Machine-learning estimates, not calculations

Fe2P-type Pd₂Si (10-10) on top of tetragonal V₃B₂ (100)
functional: ML-predicted r2SCAN+rVV10
work of separation: 4.24 J/m²

P63/mcm Mn5Ge3(10-10) on Fd-3m ScNi2(100)
functional: ML-predicted r2SCAN+rVV10
work of separation: 3.3 J/m²